Properties predicted by machine learning for known or invented materials.

ML-DFT (r2SCAN) run on intermetallic Sc8Co2Al (No. 12) finished: shear modulus = 32.8 GPa
ML-DFT (r2SCAN) run on BaCa2N6 (barium calcium nitride) (No. 191) finished: shear modulus = 31.6 GPa
ML-DFT (r2SCAN) run on SrSiB2O6 (No. 1) finished: shear modulus = 65 GPa
ML-DFT (r2SCAN) run on BeZn4C2N3 (No. 71) finished: shear modulus = 40.9 GPa
ML-DFT (r2SCAN) run on CoSi3Ag2Se2S4 (P-1) finished: shear modulus = 16.2 GPa
ML-DFT (r2SCAN) run on intermetallic Hf2CuZn3 (No. 25) finished: shear modulus = 72 GPa
ML-DFT (r2SCAN) run on TmBiO3 (R3c) finished: shear modulus = 32.1 GPa
ML-r2SCAN+rVV10 run on Al2In6Te10Se (P21) finished: shear modulus = 12.3 GPa